## Cd(0001) on Sc2O3(110) (bixbyite structure)
ML-r2SCAN+rVV10 with HSE06 band edges results
Schottky barrier height for electrons: 2.2 eV

## ReSn2 (space group C2/m)
ML-DFT-r2SCAN results
intraband plasma frequency: 2.9 eV

## trigonal Pt2W(01-14) (space group P-3m1)
ML-DFT-r2SCAN results
work function Φ: 5.3 eV

## SrSnO3/La0.5Y0.5Sc0.5In0.5O3 on GdScO3(001)
an ML model of a dielectric-dependent hybrid + spin-orbit coupling results
remark: this method failed a lab check
conduction band step from the first layer to the second layer: 2.7 eV

## rhombohedral Be3TeO6 (space group R-3)
ML-DFT-r2SCAN results
average electron effective mass: 0.7 mₑ

## SmLu3 (space group P63/mmc), (11-22) surface
ML-DFT-r2SCAN results
surface energy: 1.1 J/m2

## monoclinic SrNb15C8 (space group Cm)
ML-DFT-r2SCAN results
elastic shear modulus: 88 GPa

## HfO2 with a largely disordered Al3Hf overlayer, interfacial oxygen 4.5 nm⁻²
ML-DFT-r2SCAN results
remark: a learned potential made the glass
unrelaxed work of separation: 3.1 J/m2

## Hg35Se (space group P-6m2), (20-21) surface
ML-DFT-r2SCAN results
surface energy: 0.2 J/m2

## orthorhombic Hf4V2S3 (space group Ama2)
ML-r2SCAN+rVV10 results
predicted energy gap: 0.0 eV

## HfO2 with a ScRh overlayer
ML-DFT-r2SCAN results
remark: a learned potential made the glass
unrelaxed work of separation: 3.4 J/m2

## SnSb3Te6 (space group R-3m)
ML-r2SCAN+rVV10 results
elastic shear modulus: 14 GPa

## HfO2 with a crystalline Ni3Ru overlayer, interfacial oxygen 2 nm⁻²
ML-DFT-r2SCAN results
remark: a learned potential made the glass; this method failed a lab check
effective workfunction Φ_eff: 4.9 eV

## Cu4AuBi (space group F-43m)
ML-DFT-r2SCAN results
intraband plasma frequency: 5.2 eV

## rhombohedral Zn2Ge2SeS6 (space group R-3m)
ML-r2SCAN+rVV10 results
bulk modulus K: 41 GPa

## orthorhombic Ir2Al (space group Pmmn)
ML-DFT-r2SCAN results
bulk resistivity at room temperature: 27 uOhm cm